# Neural-network predictions for possibly hypothetical materials (not calculations)

Y2Ni3Fe5 (Ibam) / ML-r2SCAN / ω_p: 2.80 eV
hexagonal MoN(10-10)/cubic MgS(100) / ML-r2SCAN+rVV10 with HSE06 band edges (remark: this method failed a lab check) / barrier height Φ_Bn: 1.30 eV
Ti (P6/mmm), dilute Mn solute / ML-r2SCAN / enthalpy of solution from the pure element: 0.16 eV
amorphous Ge22Si57As21 / ML-r2SCAN+D3 (remark: a learned potential made the glass) / predicted bandgap energy with band tails omitted: 1.64 eV
Ni2ZrSnO6 (Cmcm) / ML-r2SCAN+U / hole effective mass: 2.70 m_0
Ti8HfCdSi2C6 (P-3m1) / ML-r2SCAN / bulk modulus K: 175 GPa
amorphous 61.1CaO·21.5Ga2O3·17.4In2O3 / ML-r2SCAN+rVV10 (remark: a learned potential made the glass) / formation energy: -2.40 eV per atom
Hf3MnVNiGeW3 (P4mm) / ML-r2SCAN / bulk modulus K: 185 GPa
Rb3AlO3 (C2/m), (11-1) surface / ML-r2SCAN / E_surf: 0.34 J m⁻²
largely disordered Sc3Cu on an a-ZrO2 substrate, with 7 O/nm² at the interface / ML-r2SCAN (remark: a learned potential made the glass) / rigid work of separation: 4.27 J m⁻²
KTl3ZnBr6 (P21/m) / ML-r2SCAN and r2SCAN+rVV10 / static dielectric constant ε_0: 14.1
amorphous 62.6Li2O·27.6GeO2·9.8PbO / ML-r2SCAN (remark: a learned potential made the glass) / static dielectric constant ε_0: 10.0